Calculated results with some random noise added

* polar orthorhombic HfO2, La-on-Hf substitution next to substitutional La on the Hf site: approximate HSE06 0/-2 thermodynamic level (from VBM) 1.31 eV
* 4H-SiC, nearest-neighbour pair of the Cl_C substitutional defect and P occupying one C site: approximate HSE06 (+3/+2) level measured from the valence band maximum 1.6 eV
* theta-Al2O3 [C2/m], vacancy of O next to a vacancy of O: approximate HSE06 (remark: v_O–v_O(+4) has rearranged away from the named sites; v_O–v_O(+4) may not be converged) transition level above valence band (+4/+2) 2.72 eV
* wurtzite GaN, interstitial F next to interstitial F: approximate HSE06 (remark: the host may rearrange around F_i–F_i(+2); a lower state of F_i–F_i(+2) may be missing; the host may rearrange around F_i–F_i(+1)) ε(+2/+1) above the valence band maximum 1.21 eV
* zinc-blende CdTe [F-43m], Na on Cd's site next to P on Te's site: approximate HSE06 energy of the -1/-2 transition above the valence band top 1.37 eV
* monoclinic ZrO2, nearest-neighbor pair of scandium in place of one zirconium atom and nitrogen on the oxygen site: approximate HSE06 (remark: the host may rearrange around N_O–Sc_Zr(+3)) transition level above valence band (+3/+2) 2.07 eV
* zinc-blende GaAs, V_Ga defect in the first coordination shell of one B atom in place of a host Ga atom: approximate HSE06 (remark: B_Ga–v_Ga can rearrange into a lower defect) location of ε(-2/-3) above the valence band edge 0.44 eV
* Si-I, interstitial C next to interstitial F: approximate HSE06 thermodynamic 0/-1 level above the valence band 0.29 eV
* α-quartz SiO2, Ga on Si's site next to interstitial K: approximate HSE06 (remark: the host may rearrange around Ga_Si–K_i(-2); some electrons of Ga_Si–K_i(-2) may be the host's own) thermodynamic charge transition level (0/-2) from the valence band 6.65 eV
* β-Ga2O3, nearest-neighbor pair of a hydrogen interstitial and beryllium substituting for gallium: approximate HSE06 E(+1/0) − E_VBM 0.36 eV
* HfSiO4 [I41/amd], hafnium vacancy beside a P_Si substitution: approximate HSE06 (remark: P_Si–v_Hf can rearrange into a lower defect) transition level above valence band (-1/-3) 1.63 eV
* cubic BN, V_B-V_N pair: approximate HSE06 -1/-2 charge-state transition energy above the VBM 2.63 eV
* wurtzite AlN, O_N-O_N complex: approximate HSE06 ε(+2/0) above the valence band maximum 4.69 eV
* litharge-type SnO, empty O lattice site as a nearest neighbour of F occupying one O site: approximate HSE06 (+3/+1) level measured from the valence band maximum -0.33 eV
* Hf0.5Zr0.5O2 in hafnia's polar orthorhombic form, with Hf and Zr in alternate (001) planes, N occupying one O site and the Al_Zr substitutional defect on neighbouring sites: approximate HSE06 -1/-2 level, VBM-referenced 2.46 eV